- SrGd2O4 (Fd-3m): ML-r2SCAN and HSE06 clamped-ion dielectric permittivity ε(∞) 3.48
- interface between Pd (111) and diamond-type C (110): ML-r2SCAN+rVV10 with HSE06 band edges n-type barrier height 3.99 eV
- Ce2PuS6 (Immm), at 300 K: ML-r2SCAN isotope-pure lattice thermal conductivity (LTC) 4.2 W m⁻¹ K⁻¹
- CaSn4Te5 (I4/m), at 300 K: ML-r2SCAN+rVV10 isotope-pure lattice thermal conductivity (LTC) 1.44 W m⁻¹ K⁻¹
- a-Fe75W6B19 (at.%): ML-r2SCAN (remark: a learned potential made the glass) mass density (ρ) 8.41 g/cm3
- MnVSe3 (P21/m): ML-r2SCAN bulk modulus B_0 50.3 GPa
- P4/nmm NaMgAs(101) on P4mm BaTiO3(210): ML-r2SCAN+rVV10 (remark: this method failed a lab check) work per unit area to separate the interface into two free surfaces 1.24 J/m²
- CsIn3O5 (Pnma), (100) surface: ML-r2SCAN hydrogen adsorption energy calculated with the r²SCAN functional -0.39 eV